Surrogate-model predictions

## wurtzite ZnO in P63mc, niobium incorporated on the zinc sublattice paired with sodium incorporated on the zinc sublattice
ML-estimated HSE06 results
remark: shallow levels aren't counted
transition level above valence band (+1/0): 2.49 eV

## tetragonal rutile SnO2, beryllium interstitial paired with antimony incorporated on the tin sublattice
ML-predicted HSE06 results
binding energy (positive if they attract) (Fermi level at the conduction band's bottom): -0.42 eV